According to ML-r²SCAN+U, FeNiAsO6 (space group P312) has an estimated logarithmic volume derivative of the minimum direct bandgap of -0.43 eV.
According to ML-r2SCAN meta-GGA, Li2Zn(SeH)4 (space group P21/c) has an estimated logarithmic volume derivative of the minimum direct bandgap of -1.18 eV.
At the ML-r2SCAN meta-GGA level, Ag2ZrTe3 (space group C2/m) shows an estimated logarithmic volume derivative of the minimum direct bandgap of 1.40 eV.
According to ML-r²SCAN+rVV10, Au3ReO3F15 (space group I2_13) has an estimated logarithmic volume derivative of the minimum direct bandgap of -0.18 eV.
According to ML-r2SCAN meta-GGA, MgCd2O3 (space group Cmc2_1) has an estimated logarithmic volume derivative of the minimum direct bandgap of -1.27 eV.
According to ML-r2SCAN meta-GGA, InLu2O3N (space group I4mm) has an estimated logarithmic volume derivative of the minimum direct bandgap of -4.34 eV.
At the ML-r2SCAN meta-GGA level, K4Na2S3 (space group C2/m) shows an estimated logarithmic volume derivative of the minimum direct bandgap of -2.79 eV.
According to ML-r2SCAN meta-GGA, TcBaAsO6 (space group P-31c) has an estimated logarithmic volume derivative of the minimum direct bandgap of 0.06 eV.